| Crystal | Symmetry | Method | Remark | Result |
|---|---|---|---|---|
| Ag(111)–monazite-type LaPO₄(001) interface | - | ML-r2SCAN+rVV10 with HSE06 band edges | - | n-type Schottky barrier height 3.23 eV |
| amorphous 57.5Ga₂O₃-42.5SiO₂ (mol%) | - | ML-r2SCAN+rVV10 | a learned potential made the glass | Young's modulus of elasticity 90 GPa |
| K2MnZr2Se6 | C2/m | ML-r2SCAN+rVV10 | - | electron effective mass 1.05 m_0 |
| P6/mmm MgB2(10-11) on I4/mmm ZrAl3(001), fit 2 | - | ML-r2SCAN+rVV10 | this method failed a lab check | separation work 2.69 J m-2 |
| Mg2Pd3In2 | C2/m | ML-DFT-r2SCAN | - | compression modulus 95 GPa |
| HfTe₂/single-layer GaTe contact | - | ML-r2SCAN+rVV10 | - | unrelaxed W_sep 0.23 J m-2 |
| Pt₂PbSb | Pmmn | ML-DFT-r2SCAN | - | shear modulus of elasticity 31.9 GPa |
| Ti₃C₂Cl₂/single-layer WS₂ contact | - | ML-r2SCAN+rVV10 | - | unrelaxed W_sep 0.29 J m-2 |
| Hg₃In₂Te₆ | R3 | ML-DFT-r2SCAN | - | compression modulus 25.6 GPa |
| Bi(0001)–N-terminated antiperovskite-type Ti₃AlN(111) interface | - | ML-r2SCAN+rVV10 | this method failed a lab check | ideal work of separation (W_sep) 0.93 J m-2 |
| CuS₂/Si(111) metal-semiconductor junction, with Ir segregated at the interface | - | ML-DFT-r2SCAN | - | interfacial energy -0.65 J m-2 |
| (0001)-oriented RbSbTe₂ surface | P6₃/mmc | ML-r2SCAN+rVV10 | - | surface energy σ 0.39 J m-2 |
| In₀.₁₂₅Al₀.₈₁₂₅Ga₀.₀₆₂₅As₀.₈₇₅Sb₀.₁₂₅/InₓAl₁₋ₓAs (x = 0.125) heterostructure on GaSb(110) | - | ML-HSE06 + spin-orbit coupling | this method failed a lab check | valence-band offset (In₀.₁₂₅Al₀.₈₁₂₅Ga₀.₀₆₂₅As₀.₈₇₅Sb₀.₁₂₅ minus In₀.₁₂₅Al₀.₈₇₅As) 0.13 eV |
| Ti₈MnZn₂Ni₃ | P6̄2m | ML-DFT-PBEsol | - | electrical resistivity at 300 K 112 μΩ·cm |
| amorphous Ga₂₂As₁₇Te₆₁ | - | ML-r2SCAN+rVV10 | a learned potential made the glass | Young's modulus of elasticity 23.4 GPa |
| hexagonal ZnO(112̄0)/cubic SrO(100) junction | - | ML-r2SCAN+rVV10 | this method failed a lab check | separation work 1.11 J m-2 |